Estimates from a network trained on simulations for possibly hypothetical materials

Calculations on LiYMo2O8 (space group P-1) with ML-DFT-r2SCAN yield a static ε<sub>r</sub> of 12. Calculations on CuN<sub>12</sub>Rh<sub>3</sub>SY<sub>15</sub> (space group Cmcm, no. 63) with ML-DFT-r2SCAN yield a Drude plasma frequency of 2.2 eV. Calculations on Pa-3 SrN2O6(110) on Pmmn Ag3Sn(100) with ML-r2SCAN+rVV10 (remark: this method failed a lab check) yield a work of separation W<sub>sep</sub> of 0.4 J/m2. Calculations on NiSi<sub>2</sub>(111)/1L MoTe<sub>2</sub> with ML-r2SCAN+rVV10 with HSE06 band edges (remark: this method failed a lab check) yield an electron Schottky barrier of 0.6 eV. With ML-r2SCAN+rVV10 with HSE06 band edges, we obtain for AgMg(110)/TiO<sub>2</sub>(001) (anatase type) an electron Schottky barrier of 0.0 eV. Calculations on Ba<sub>2</sub>Bi<sub>2</sub>Y (space group Ibam, no. 72) with ML-r2SCAN+rVV10 yield a heat of formation of -1.0 eV/atom. With an ML model of a learned potential, we obtain for Si<sub>0.72</sub>Sr<sub>0.28</sub>O<sub>0.989</sub>N<sub>0.487</sub> glass a volumetric mass density of 3.2 g/cm^3. With ML-DFT-HSE06, we obtain for As on the Se site in B<sub>4</sub>Ba<sub>2</sub>Se<sub>13</sub> (space group P2<sub>1</sub>/c, no. 14) (remark: further charges may be stable) a donor level (0/+) above E<sub>v</sub> of 0.4 eV. With ML-DFT-HSE06, we obtain for (SiO<sub>2</sub>)<sub>0.63</sub>(La<sub>2</sub>O<sub>3</sub>)<sub>0.192</sub>(Al<sub>2</sub>O<sub>3</sub>)<sub>0.178</sub> glass (remark: a learned potential made the glass) an estimated bandgap with tail states of 5.7 eV. Calculations on an amorphous SiO<sub>2</sub>/HfO<sub>2</sub> stack with a layer of holmium oxide at a cation areal density of 10.9×10¹⁴ cm⁻² with ML-DFT-r2SCAN (remark: a learned potential made the glass; this method failed a lab check; the HfO2 is largely crystalline) yield a change in threshold voltage of -0.34 V. With ML-r2SCAN+rVV10, we obtain for Ta(110) on Pt2Si(100) (ThH2 structure) (remark: this method failed a lab check) a work of separation W<sub>sep</sub> of 4.4 J/m2. Calculations on C<sub>6</sub>H<sub>22</sub>N<sub>4</sub>O<sub>16</sub>P<sub>4</sub>Mg<sub>4</sub> (space group P-1, no. 2) with ML-r2SCAN+rVV10 yield a K<sub>0</sub> of 45 GPa.